tetragonal Co9PrSi4 (I4/mcm, no. 140) by ML-r2SCAN (remark: 4f levels left out) → estimated E_gap 0.00 eV
Ba2Sr7B2IrN2O12 (P-1) by ML-HSE06 → estimated E_gap 1.85 eV
tetragonal AgPt4Ru5 (P4/mmm, no. 123) by ML-r2SCAN → unscreened plasma frequency 6.05 eV
S dissolved in Cu at 750 K by ML-r2SCAN → free energy change per solute atom on segregation from the bulk to grain boundaries -0.95 eV
cubic Zn (Fm-3m, no. 225), dilute limit of Sr doping by ML-r2SCAN → solution energy referenced to the solute's elemental chemical potential 1.08 eV
monoclinic VNb2Al2O8 (C2/c, no. 15) by ML-r2SCAN+U (remark: without LO-TO splitting) → ω_max(Γ) 813 cm^-1
Na(110) coating on β-NaFeO2-type LiGaO2(010) by ML-r2SCAN+rVV10 (remark: this method failed a lab check) → W_sep 0.95 J m-2
monolayer MoS2 on Tl(0001) by ML-r2SCAN+rVV10 → work per unit area to rigidly separate the interface 0.50 J m-2